Surrogate-model predictions

estimated r2SCAN+rVV10 gives a film of monoclinic Cu₆Sn₅(100) on cubic Na₂Te(110) (remark: this method failed a lab check: work of separation) a W_sep of 0.74 J m⁻². estimated r2SCAN+rVV10 gives a film of tetragonal Ti₄O₅(001) on tetragonal MgSb₂O₆(001) (remark: this method failed a lab check: work of separation) a W_sep of 4.58 J m⁻². estimated r2SCAN+rVV10 gives Fm-3m PaN(100) on Pm-3n Nb3Au(100) a W_sep of 2.75 J m⁻². estimated r2SCAN+rVV10 gives P42/mnm CoGa3(001) on Pm-3m PrHg(100) a W_sep of 3.02 J m⁻². estimated r2SCAN+rVV10 predicts that a film of cubic LuRh₂(100) on tetragonal SnO(001) (remark: this method failed a lab check: work of separation) has a W_sep of 1.95 J m⁻². estimated r2SCAN+rVV10 predicts that a film of cubic ErMg(111) on cubic ScNiBi(110) (remark: this method failed a lab check: work of separation) has a W_sep of 2.21 J m⁻². estimated r2SCAN+rVV10 gives a film of cubic VN(100) on hexagonal YCo₅(101̄0) a W_sep of 2.46 J m⁻². estimated r2SCAN+rVV10 predicts that a film of cubic ScPt(110) on hexagonal BN(0001) (remark: this method failed a lab check: work of separation) has a W_sep of 0.36 J m⁻². estimated r2SCAN+rVV10 gives a film of cubic YSb(100) on hexagonal Y₅Ge₃(101̄0) a W_sep of 1.51 J m⁻². estimated r2SCAN+rVV10 predicts that a film of cubic Mo₃Ge(100) on cubic TbHg(100) has a W_sep of 3.25 J m⁻². estimated r2SCAN+rVV10 predicts that a film of cubic YZn(111) on cubic LuIr₂(111) has a W_sep of 4.83 J m⁻². estimated r2SCAN+rVV10 predicts that a film of hexagonal TiB₂(101̄2) on cubic Fe₃Al(110) has a W_sep of 4.67 J m⁻². estimated r2SCAN+rVV10 predicts that a film of tetragonal Sn(110) on orthorhombic NaAlF₄(010) (remark: this method failed a lab check: work of separation) has a W_sep of 0.22 J m⁻². estimated r2SCAN+rVV10 predicts that a film of cubic Th(111) on hexagonal Zr₃Al₃C₅(0001) has a W_sep of 2.55 J m⁻². estimated r2SCAN+rVV10 predicts that a film of rhombohedral KYS₂(0001) on cubic ZnAl₂S₄(111) has a W_sep of 0.93 J m⁻². estimated r2SCAN+rVV10 gives a film of hexagonal Co(0001) on cubic NdMg₂(111) a W_sep of 3.02 J m⁻². estimated r2SCAN+rVV10 predicts that R32 Ni3S2(01-12) on Fm-3m SrF2(110) (remark: this method failed a lab check: work of separation) has a W_sep of 0.69 J m⁻². estimated r2SCAN+rVV10 gives a film of rhombohedral PdCoO₂(011̄2) on cubic Pt(100) a W_sep of 2.46 J m⁻². estimated r2SCAN+rVV10 gives a film of TiSi₂(001) (Cmcm) on cubic Pb(100) a W_sep of 1.24 J m⁻². estimated r2SCAN+rVV10 predicts that a film of orthorhombic HfSi(001) on tetragonal Hf₃Si₂(110) has a W_sep of 3.47 J m⁻². estimated r2SCAN+rVV10 gives Ca(001) on Li3PO4(010) (lithiophosphate structure) (remark: this method failed a lab check: a work of adhesion's change between two substrates) a W_sep of 0.56 J m⁻². estimated r2SCAN+rVV10 gives a film of tetragonal WB(001) on hexagonal Mg(0001) a W_sep of 2.52 J m⁻². estimated r2SCAN+rVV10 gives a film of cubic BP(110) on rhombohedral GeSb₂Te₄(0001) a W_sep of 0.33 J m⁻². estimated r2SCAN+rVV10 predicts that a film of cubic Pt(100) on cubic Li₃NbO₄(100) (remark: this method failed a lab check: work of separation) has a W_sep of 1.01 J m⁻². estimated r2SCAN+rVV10 gives Pnnm RuAs2(101) on R-3m KLaS2(10-14) a W_sep of 0.82 J m⁻². estimated r2SCAN+rVV10 gives a film of tetragonal MnPt(101) on cubic Au(111) a W_sep of 2.68 J m⁻². estimated r2SCAN+rVV10 gives a film of hexagonal ScTe(101̄1) on rhombohedral MoB₂(101̄4) a W_sep of 2.29 J m⁻². estimated r2SCAN+rVV10 predicts that P42/nmc Nb4O5(100) on I-42d CuGaTe2(110) (remark: this method failed a lab check: work of separation) has a W_sep of 1.81 J m⁻². estimated r2SCAN+rVV10 predicts that a film of cubic LaPb₃(100) on tetragonal WSi₂(001) has a W_sep of 2.14 J m⁻². estimated r2SCAN+rVV10 predicts that a film of cubic LaTe(100) on orthorhombic CrB(010) has a W_sep of 2.25 J m⁻². estimated r2SCAN+rVV10 predicts that a film of cubic Ba₃SnO(100) on cubic Ti₂C(100) has a W_sep of 1.49 J m⁻². estimated r2SCAN+rVV10 predicts that a film of rhombohedral ScCl₃(0001) on monoclinic CaGa₄O₇(100) has a W_sep of 0.22 J m⁻².